Formula, Symmetry, Case, Method, Remark, Result
amorphous Zn0.58Si0.3Sn0.12O1.42, -, -, ML-r²SCAN+rVV10, a learned potential made the glass, ΔE_f -2.1 eV atom⁻¹
K3MnSe3, Pnnm, (011) surface, ML-r2SCAN, -, surface energy γ 0.2 J/m2